Calculated results with some random noise added

elemental silicon, carbon-vacancy complex by approximate HSE06 -> transition level above valence band (0/-1) 0.61 eV
α-quartz silicon(IV) oxide, defect pair of boron at the silicon position and aluminum at the silicon position by approximate HSE06 -> binding energy (positive if they attract) (Al_Si(-1) + B_Si(0) → Al_Si–B_Si(-1)) 0.22 eV
ordered Hf0.5Zr0.5O2 in #7, defect pair of carbon at the oxygen position and aluminum at the zirconium position, ordered alloy by approximate HSE06 (remark: the host may rearrange around Al_Zr–C_O(+5); Al_Zr–C_O(+5) may not be converged; the host may rearrange around C_O(+6); C_O(+6) may not be converged) -> binding energy (positive if they attract) (Al_Zr(-1) + C_O(+6) → Al_Zr–C_O(+5)) 2.54 eV
CaF2 in Fm-3m, H migration by the interstitial mechanism, fluorite-type, charge +1 by approximate r2SCAN -> migration barrier (in all three dimensions) 0.76 eV
ferroelectric orthorhombic hafnium dioxide, defect pair of strontium at the hafnium position and fluorine at the oxygen position by approximate HSE06 (remark: the host may rearrange around F_O–Sr_Hf(+1)) -> transition level above valence band (+1/-1) 1.5 eV
boron nitride in #216, defect pair of carbon at the nitrogen position and carbon at the nitrogen position by approximate HSE06 -> transition level above valence band (-1/-2) 2.51 eV
rhombohedral LaAlO3 in R-3c, Ca on La's site next to N on O's site by approximate HSE06 -> binding energy (positive if they attract) (Ca_La(-1) + N_O(+4) → Ca_La–N_O(+3)) 1.76 eV
gallium monoarsenide, defect pair of oxygen at the arsenic position and gallium on the arsenic site by approximate HSE06 (remark: at or just beyond a band edge in HSE06) -> transition level above valence band (+2/+1) 0.3 eV
β-trisilicon tetranitride in #176, defect pair of a hydrogen interstitial and aluminum at the silicon position by approximate HSE06 -> binding energy (positive if they attract) (Al_Si(-1) + H_i(-1) → Al_Si–H_i(-2)) -0.82 eV
beta-Ga2O3 in C2/m, Ge on Ga's site next to a vacancy of Ga by approximate HSE06 (remark: v_Ga can rearrange into a lower defect) -> binding energy (positive if they attract) (between neutral defects) 3.25 eV
bixbyite In2O3 in Ia-3, Ge on In's site next to W on In's site by approximate HSE06 -> binding energy (positive if they attract) (between neutral defects) -0.74 eV
aluminium nitride, defect pair of zinc at the aluminum position and yttrium at the aluminum position by approximate HSE06 -> binding energy (positive if they attract) (between neutral defects) 0.26 eV
Y2O3 in Ia-3, S migration by the interstitial mechanism, bixbyite, charge +2 by approximate r2SCAN -> migration barrier (in all three dimensions) 1.03 eV
corundum (aluminium oxide), defect pair of zirconium at the aluminum position and carbon at the oxygen position by approximate HSE06 (remark: C_O–Zr_Al(+7) has rearranged away from the named sites; C_O–Zr_Al(+7) may not be converged; C_O–Zr_Al(+5) may not be converged; the host may rearrange around C_O–Zr_Al(+5); the host may rearrange around C_O–Zr_Al(+7)) -> transition level above valence band (+7/+5) 0.74 eV
gallium monophosphide, magnesium diffusing interstitially, q=+2 by approximate r2SCAN -> migration barrier (in all three dimensions) 1.18 eV
CuAu-type In0.5Ga0.5As, defect pair of the indium vacancy and silicon at the gallium position, ordered alloy by approximate HSE06 (remark: Si_Ga–v_In(-1) can rearrange into a lower defect; Si_Ga–v_In can rearrange into a lower defect; v_In can rearrange into a lower defect) -> binding energy (positive if they attract) (Si_Ga(+1) + v_In(-2) → Si_Ga–v_In(-1)) 0.96 eV
magnesium monoxide, oxygen divacancy by approximate HSE06 -> binding energy (positive if they attract) (v_O(+1) + v_O(+2) → v_O–v_O(+3)) -0.48 eV
gallium mononitride, defect pair of the nitrogen vacancy and tin at the gallium position by approximate HSE06 -> binding energy (positive if they attract) (Sn_Ga(+1) + v_N(0) → Sn_Ga–v_N(+1)) 0.92 eV
hexagonal lanthanum(III) oxide, defect pair of strontium at the lanthanum position and aluminum at the lanthanum position by approximate HSE06 (remark: the host may rearrange around Al_La–Sr_La(+1); the host may rearrange around Sr_La(+1)) -> binding energy (positive if they attract) (Fermi level at the host's own trapped hole's level) 0.58 eV
molybdenite (molybdenum(IV) sulfide) in #194, defect pair of chlorine at the sulfur position and carbon at the sulfur position by approximate HSE06 -> binding energy (positive if they attract) (C_S(0) + Cl_S(+1) → C_S–Cl_S(+1)) 0.45 eV
cubic diamond (carbon), defect pair of an arsenic substitutional and an arsenic substitutional by approximate HSE06 (remark: As_C–As_C(0) has rearranged away from the named sites; the host may rearrange around As_C–As_C(0); As_C–As_C(0) may not be converged; As_C–As_C(-1) has rearranged away from the named sites; the host may rearrange around As_C–As_C(-1); As_C–As_C(-1) may not be converged) -> transition level above valence band (0/-1) 4.49 eV
monoclinic zirconium oxide, nickel diffusing interstitially, q=0 by approximate HSE06 -> migration barrier (within the (1 0 0) plane) 1.27 eV
rutile tin(IV) oxide, vacancy-mediated strontium diffusion on the tin sublattice, q=-6 by approximate r2SCAN (remark: The guest and the vacancy have formal charges of one sign, so they may repel, and be kept together only by the definition) -> migration barrier (in all three dimensions) 2.55 eV
indium gallium zinc oxide in #10, defect pair of lithium at the zinc position and fluorine at the oxygen position, ordered alloy by approximate HSE06 -> binding energy (positive if they attract) (Fermi level at the conduction band's bottom) 0.76 eV